Estimates for ideal, clean interfaces

ML-r²SCAN+rVV10 predicts that F-43m HoNiSb(110) on Fd-3m Ca2Nb2O7(110) has a separation work of 0.98 J m-2.
ML-r²SCAN+rVV10 predicts that a ScSe(100)/GaSb(100) stack (remark: this method failed a lab check: work of separation) has a separation work of 0.92 J m-2.
ML-r²SCAN+rVV10 predicts that a Pd<sub>4</sub>Se(001)/BaMg<sub>2</sub>P<sub>2</sub>(0001) stack (remark: this method failed a lab check: work of separation) has a separation work of 2.58 J m-2.
ML-r²SCAN+rVV10 gives an YB<sub>4</sub>(100)/Ru(10-10) stack a separation work of 3.4 J m-2.